Estimated by a model fitted to DFT

P63/mmc Ru(0001) on Im-3m K(111)
functional: ML-predicted r2SCAN+rVV10
work of separation: 1.3 J/m2

YCuS2(100) [Pnma] grown on GeSe(100) [Pnma]
functional: ML-predicted r2SCAN+rVV10
work of separation: 0.3 J/m2

Imm2 Cu2GeTe3(101) on P-3m1 SrMg2Bi2(0001)
functional: ML-predicted r2SCAN+rVV10
remark: this method failed a lab check: work of separation
work of separation: 0.71 J/m2

Cu2SnTe3(010) [Imm2] grown on GaSb(110) [F-43m]
functional: ML-predicted r2SCAN+rVV10
remark: this method failed a lab check: work of separation
work of separation: 1.03 J/m2

Fm-3m Co2MnSi(111) on Im-3m Fe(111)
functional: ML-predicted r2SCAN+rVV10
work of separation: 5.92 J/m2

BiOCl(001) [P4/nmm] grown on InSbS3(001) [Pnma]
functional: ML-predicted r2SCAN+rVV10
work of separation: 0.17 J/m2

MgAg(100) [Pm-3m] grown on Zr3GeO8(001) [I-42m]
functional: ML-predicted r2SCAN+rVV10
remark: this method failed a lab check: work of separation
work of separation: 1.49 J/m2

ScB2(10−11) with a Ce(001) overlayer
functional: ML-predicted r2SCAN+rVV10
remark: this method has passed no lab check, and failed one on pairs that react
work of separation: 2.49 J/m2

BaNb7O9(001) [P4/mmm] grown on MgCu2(100) [Fd-3m]
functional: ML-predicted r2SCAN+rVV10
work of separation: 1.77 J/m2

ScSi(010) [Cmcm] grown on Zn2V2O7(111) [C2/m]
functional: ML-predicted r2SCAN+rVV10
remark: this method failed a lab check: work of separation
work of separation: 2.01 J/m2

NiSb(10-10) [P63/mmc] grown on HfZrO4(10-2) [P21] [ferroelectric hafnia (210)]
functional: ML-predicted r2SCAN+rVV10
remark: this method failed a lab check: work of separation
work of separation: 0.61 J/m2

Y3Ge4(001) [Cmcm] grown on BaSiN2(010) [Cmce]
functional: ML-predicted r2SCAN+rVV10
remark: this method failed a lab check: work of separation
work of separation: 0.53 J/m2

Fd-3m PrPt2(100) on P4/nmm Ba2OTe(001)
functional: ML-predicted r2SCAN+rVV10
remark: this method failed a lab check: work of separation
work of separation: 0.96 J/m2

SrZn2As2(10-11) [P-3m1] grown on LaSF(001) [P4/nmm]
functional: ML-predicted r2SCAN+rVV10
work of separation: 0.77 J/m2

ZnS(111)A [F-43m] grown on ZrS2(0001) [P-3m1]
functional: ML-predicted r2SCAN+rVV10
work of separation: 0.17 J/m2

BaAg5(10-10) [P6/mmm] grown on Cu2HgSiTe4(110) [I-42m]
functional: ML-predicted r2SCAN+rVV10
remark: this method failed a lab check: work of separation
work of separation: 1.58 J/m2

ScRh3(110) [Pm-3m] grown on GeTe(100) [Fm-3m]
functional: ML-predicted r2SCAN+rVV10
remark: this method failed a lab check: work of separation
work of separation: 3.26 J/m2

YNi2(100) [Fd-3m] grown on RuIn3(001) [P42/mnm]
functional: ML-predicted r2SCAN+rVV10
remark: this method failed a lab check: work of separation
work of separation: 2.81 J/m2

Al(001) on AlN(10−10) (wurtzite structure)
functional: ML-predicted r2SCAN+rVV10
remark: this method failed its lab check
work of separation: 2.15 J/m2

Ti2C(100) [Fd-3m] grown on Ba3In2O6(001) [I4/mmm]
functional: ML-predicted r2SCAN+rVV10
remark: this method failed a lab check: work of separation
work of separation: 2.82 J/m2

Zr5Ge3(0001) [P63/mcm] grown on ZrTe5(010) [Cmcm]
functional: ML-predicted r2SCAN+rVV10
work of separation: 2.05 J/m2

Li2PdO2(011) [Immm] grown on KErTe2(10-14) [R-3m]
functional: ML-predicted r2SCAN+rVV10
work of separation: 0.74 J/m2

TaP(101) [I41md] grown on PtSe2(0001) [P-3m1]
functional: ML-predicted r2SCAN+rVV10
work of separation: 1.07 J/m2

AlP(100) [F-43m] grown on NaHoS2(10-14) [R-3m]
functional: ML-predicted r2SCAN+rVV10
work of separation: 1.11 J/m2

Pd(001) on Sn-ended SrSnO3(010) (orthorhombic perovskite structure)
functional: ML-predicted r2SCAN+rVV10
remark: this method failed a lab check: a work of adhesion's change between two substrates
work of separation: 1.87 J/m2

Fe(110) on RhSi(110) (FeSi structure)
functional: ML-predicted r2SCAN+rVV10
remark: this method has passed no lab check, and failed one on pairs that react
work of separation: 3.65 J/m2

Au(110) [Fm-3m] grown on BaWO4(101) [I41/a]
functional: ML-predicted r2SCAN+rVV10
remark: this method failed a lab check: work of separation
work of separation: 0.49 J/m2

NbP(103) [I41md] grown on Hf(0001) [P63/mmc]
functional: ML-predicted r2SCAN+rVV10
work of separation: 4.14 J/m2

R-3m MgCN2(01-12) on Pnna BiTaO4(110)
functional: ML-predicted r2SCAN+rVV10
work of separation: 0.96 J/m2

TaN(10-10) [P-6m2] grown on NdOCl(001) [P4/nmm]
functional: ML-predicted r2SCAN+rVV10
remark: this method failed a lab check: work of separation
work of separation: 0.44 J/m2

P6/mmm YB2(10-11) on P63/mmc Os(0001)
functional: ML-predicted r2SCAN+rVV10
work of separation: 3.96 J/m2

ZnO(10−10) with a TiAl(101) overlayer
functional: ML-predicted r2SCAN+rVV10
remark: this method failed a lab check: a work of adhesion's change between two substrates
work of separation: 2.35 J/m2